Estimated by a model fitted to DFT

| Formula | Symmetry | Case | Functional | Remark | Result |
|---|---|---|---|---|---|
| monoclinic HfO2 | P21/c | one B atom in place of a host Hf atom next to N substituting for O | ML-HSE06 | shallow levels aren't counted | (+3/+2) level measured from the valence band maximum 1.52 eV |
| monoclinic ZrO2 | P21/c | interstitial lithium beside fluorine substituting for oxygen | estimated HSE06 | - | binding energy with pair and constituents neutral 0.37 eV |
| SiC | F-43m | indium migration by the interstitial mechanism, 3C, charge +3 | ML-estimated r2SCAN | - | migration barrier 3.26 eV |
| rhombohedral LaAlO3 | - | Hf_Al-Re_Al pair | ML-estimated HSE06 | - | binding energy evaluated at the valence band's top -0.48 eV |
| Ru | - | As_Ru–V_Ru complex, hcp | surrogate r2SCAN | - | rate-limiting migration barrier 2.05 eV |
| bulk hexagonal BN | - | Si-on-N substitution next to a single N atom replacing B | estimated HSE06 | shallow levels aren't counted | position of the 0/-1 level above the VBM 3.77 eV |
| zinc-blende InP | - | nearest-neighbour configuration of interstitial C and Al occupying one In site | surrogate HSE06 | shallow levels aren't counted | (0/-1) level measured from the valence band maximum 1.3 eV |
| diamond-cubic Ge | Fd-3m | complex of a P_Ge substitution and a lithium atom at an interstitial site | ML-HSE06 | - | E_B (neutral) 0.02 eV |
| β-silicon nitride | - | interstitial vanadium adjacent to interstitial iron | ML-HSE06 | - | binding energy of the complex (neutral pair from neutral constituents, energy released on pairing) 1.13 eV |
| ZnS | - | -2 state of the Ge_Zn–V_Zn complex, zinc-blende | ML-HSE06 | - | migration barrier 1.64 eV |
| ZnO | P63mc | interstitial Pt diffusion, wurtzite, charge +2 | surrogate r2SCAN | - | hopping barrier for long-range diffusion 1.23 eV |
| zinc-blende GaAs | - | As_Ga-In_Ga complex | estimated HSE06 | - | defect-pair binding energy for As_Ga(+2) + In_Ga(0) → As_Ga–In_Ga(+2) 0.01 eV |